Output of a DFT surrogate:

Nb(110) on a ZnSiN2(010) substrate was studied in ML-r2SCAN+rVV10 with HSE06 band edges (remark: this method failed a lab check), where its electron barrier equals 1.96 eV.
Within ML-r2SCAN+rVV10 with HSE06 band edges, hexagonal C(0001) on a BAs(110) substrate (remark: this method failed a lab check) is found to have an electron barrier of 1.05 eV.
Within ML-r2SCAN+rVV10 with HSE06 band edges, LaCd(111) on an orthorhombic BiVO4(010) substrate (remark: this method failed a lab check) is found to have an electron barrier of 0.30 eV.
Fe2B(001) on a SrS2(100) substrate was studied in ML-r2SCAN+rVV10 with HSE06 band edges (remark: this method failed a lab check), where its electron barrier equals 1.76 eV.
Within ML-r2SCAN+rVV10 with HSE06 band edges, Au(111) on a GdTaO4(010) substrate (remark: this method failed a lab check; 4f levels left out) is found to have an electron barrier of 1.85 eV.
MoGe2(001) on a Si(110) substrate was studied in ML-r2SCAN+rVV10 with HSE06 band edges (remark: this method failed a lab check), where its electron barrier equals 0.56 eV.
Within ML-r2SCAN+rVV10 with HSE06 band edges, Ir(110) on a Ba3P2O8(01-15) substrate (remark: this method failed a lab check) is found to have an electron barrier of 3.44 eV.
CrB(010) on a CeO2(111) substrate was studied in ML-r2SCAN+rVV10 with HSE06 band edges (remark: this method failed a lab check), where its electron barrier equals 0.80 eV.
P4/nmm HfSiS(001) on F-43m BP(100) was studied in ML-r2SCAN+rVV10 with HSE06 band edges (remark: this method failed a lab check), where its electron barrier equals 1.12 eV.
YNi2(111) on a Bi2Se3(0001) substrate was studied in ML-r2SCAN+rVV10 with HSE06 band edges (remark: this method failed a lab check), where its electron barrier equals -0.56 eV.
P63/mmc Co(0001) on P6322 BaAl2O4(0001) was studied in ML-r2SCAN+rVV10 with HSE06 band edges (remark: this method failed a lab check), where its electron barrier equals 1.93 eV.
Fe(110) on a cubic GeTe(111) substrate was studied in ML-r2SCAN+rVV10 with HSE06 band edges (remark: this method failed a lab check), where its electron barrier equals 0.13 eV.
Within ML-r2SCAN+rVV10 with HSE06 band edges, P4/mmm NbRu(101) on C2221 BaNb2O6(001) (remark: this method failed a lab check) is found to have an electron barrier of 0.41 eV.
Within ML-r2SCAN+rVV10 with HSE06 band edges, Pm-3m SrTl(111) on Pnma BaSi2O5(100), fit 2 (remark: this method failed a lab check) is found to have an electron barrier of 0.78 eV.
Within ML-r2SCAN+rVV10 with HSE06 band edges, Pd(100) on a Lu2WO6(001) substrate (remark: this method failed a lab check) is found to have an electron barrier of 1.55 eV.
Ni3Ge(110) on an IrF3(0001) substrate was studied in ML-r2SCAN+rVV10 with HSE06 band edges (remark: this method failed a lab check), where its electron barrier equals 2.04 eV.